Machine-learning estimates, not calculations

| crystal | symmetry | case | functional | remark | result |
|---|---|---|---|---|---|
| β-Si3N4 | - | nearest-neighbour pair of a single Br atom replacing N and a vacancy left by a missing Si atom | ML-predicted HSE06 | shallow levels aren't counted | ε(-3/-4) referenced to the valence band edge 5.26 eV |
| wurtzite BeO | P63mc | F at a site normally held by O as a nearest neighbour of a single Zn atom replacing Be | estimated HSE06 | shallow levels aren't counted | thermodynamic charge transition level (+1/-1) from the valence band 6.75 eV |
| bulk hexagonal BN | - | nearest-neighbor pair of an extra, interstitial C atom and Mg at a B site | ML-HSE06 | shallow levels aren't counted | ε(+2/+1) above the valence band maximum 0.11 eV |
| 3C-SiC | F-43m | 1NN complex of a single C vacancy with Ge on the Si sublattice | surrogate HSE06 | shallow levels aren't counted | +1/0 level, VBM-referenced 1.85 eV |